Machine-learning estimates, not calculations

When Al(111) bonded to TiO2-terminated BaTiO₃(001) (cubic perovskite type) is calculated with ML-r2SCAN+rVV10 (remark: this method failed a lab check: a work of adhesion's change between two substrates), the reversible work per unit area to separate the interface into two free surfaces is 1.49 J m⁻².
We ran ML-r2SCAN+rVV10 on HfO₂(110) [Fm-3m]/SrCaGe(100) [Pnma] and found that its work per unit area to separate the interface into two free surfaces is 1.43 J m⁻².
When YSi(001) [Cmcm]/SrHfO₃(010) [Pnma] is calculated with ML-r2SCAN+rVV10 (remark: this method failed a lab check: work of separation), the work per unit area to separate the interface into two free surfaces is 1.63 J m⁻².
When ScPd₃(100) [Pm-3m]/ZrTe(10-10) [P-6m2] is calculated with ML-r2SCAN+rVV10, the work per unit area to separate the interface into two free surfaces is 1.86 J m⁻².
We ran ML-r2SCAN+rVV10 on P63/mcm Ti5Si3(10-10) on Pnma Sr3GeO(100) (remark: this method failed a lab check: work of separation) and found that its work per unit area to separate the interface into two free surfaces is 1.55 J m⁻².
We ran ML-r2SCAN+rVV10 on LaMg₂(100) [Fd-3m]/PbClF(001) [P4/nmm] (remark: this method failed a lab check: work of separation) and found that its work per unit area to separate the interface into two free surfaces is 1.16 J m⁻².
We ran ML-r2SCAN+rVV10 on Ir(111) [Fm-3m]/ScAl₃(111) [Pm-3m] and found that its work per unit area to separate the interface into two free surfaces is 4.95 J m⁻².
We ran ML-r2SCAN+rVV10 on YbPd(110) [Pm-3m]/Co(100) [Fm-3m] and found that its work per unit area to separate the interface into two free surfaces is 2.68 J m⁻².
When HoAs(100) [Fm-3m]/Pt₃Si(110) [C2/m] is calculated with ML-r2SCAN+rVV10, the work per unit area to separate the interface into two free surfaces is 2.2 J m⁻².
We ran ML-r2SCAN+rVV10 on PdAs₂(100) [Pa-3]/InGaSb₂(112) [P-4m2] [zincblende (110)] (remark: this method failed a lab check: work of separation) and found that its work per unit area to separate the interface into two free surfaces is 1.09 J m⁻².
We ran ML-r2SCAN+rVV10 on Pd₃Sn(111) [Pm-3m]/CaPdF₆(11-20) [R-3] (remark: this method failed a lab check: work of separation) and found that its work per unit area to separate the interface into two free surfaces is 1.08 J m⁻².
When Fd-3m Ti2C(111) on P63mc GaN(10-10) is calculated with ML-r2SCAN+rVV10 (remark: this method failed a lab check: work of separation), the work per unit area to separate the interface into two free surfaces is 4.08 J m⁻².